Surrogate-model predictions

estimated r²SCAN+rVV10 predicts that Pbcn FeAl3Si2(001) on P63/mmc V2AlC(0001) has a work of separation W_sep of 4.13 J/m2. estimated r²SCAN+rVV10 gives V₃S (110) [I-42m] on top of AgScSe₂ (0001) [P-3m1] (remark: this method failed a lab check: work of separation) a work of separation W_sep of 1.36 J/m2. estimated r²SCAN+rVV10 predicts that LuMg (110) [Pm-3m] on top of LiCl (100) [Fm-3m] (remark: this method failed a lab check: work of separation) has a work of separation W_sep of 0.48 J/m2. estimated r²SCAN+rVV10 predicts that Fm-3m Cu(100) on Pm-3m VIr3(100) has a work of separation W_sep of 4.27 J/m2.